Working with I4cm Zn2CoAs2O9? Remember its ML-estimated a-axis lattice constant is 8.52 Å. Take the ML-estimated lattice constant a of intermetallic MnBi2Zn (space group P4/nmm) to be 3.222 Å. The ML-estimated lattice constant a of Li8GeSe6 (F-43m) is 1.047 nm (room temperature). ML-estimated lattice parameter of P6/mmm Ce15.5Sr0.2In0.6Co67.8Cu15.9 is 4.67 angstroms at RT.